Machine-learning estimates for possibly hypothetical materials (not first-principles results):

We ran ML-r²SCAN on amorphous 70.6SiO2–17.6Al2O3–11.8MgO (mol%) (remark: a learned potential made the glass) and found that its form. energy is -2.97 eV/atom.

When monoclinic Sr4Ni7Pb2O14 (P2_1, #4) is calculated with ML-r²SCAN+U, the predicted band-gap energy is 0.79 eV.

We ran ML-HSE06 on rhombohedral InGa3(BO3)4 (R32, #155) and found that its ε∞ is 3.28.

When BaSn0.5Ge0.5O3/Y0.5Bi0.5ScO3 (substrate: PbTiO3(001)) is calculated with an ML model of a dielectric-dependent hybrid + spin-orbit coupling (remark: this method failed a lab check), the VBO (BaSn0.5Ge0.5O3 − Y0.5Bi0.5ScO3) is -1.32 eV.